Estimated by a model fitted to DFT

bixbyite Y2O3, Ga_Y-Lu_Y pair; surrogate HSE06; binding energy of the pair in charge state 0: 0.11 eV
diamond, 1NN complex of one Cr atom in an interstitial position with the H_i defect; ML-estimated HSE06; binding energy associated with Cr_i(+1) + H_i(0) → Cr_i–H_i(+1): 2.9 eV
monoclinic ZrO2, Y at a Zr site paired with a missing Zr atom; ML-predicted HSE06 (remark: shallow levels aren't counted); energy of the -1/-3 transition above the valence band top: 2.14 eV
HfO2 [P21/c], Fe migration by the vacancy mechanism, monoclinic, on Hf's site, paired with a vacancy of Hf, charge -3; ML-estimated r2SCAN; diffusion barrier: 3.01 eV
zinc-blende GaAs [F-43m], one Mg atom in place of a host Ga atom next to substitutional Mo on the Ga site; ML-predicted HSE06; complex binding energy for total charge 0: 0.34 eV
rutile TiO2, Sc_Ti substitutional defect in the first coordination shell of an extra Ti atom between lattice sites; surrogate HSE06 (remark: shallow levels aren't counted); +3/+2 ionization level above the VBM: 2.73 eV
germanium, substitutional Al on the Ge site with substitutional Zn on the Ge site as its nearest neighbour; ML-estimated HSE06; binding energy (positive if they attract) (Al_Ge(-1) + Zn_Ge(-2) + 2 h⁺ → Al_Ge–Zn_Ge(-1)): -0.13 eV
silicon, 1NN complex of an interstitial Fe atom with interstitial F; ML-estimated HSE06; complex binding energy for total charge 0: 1 eV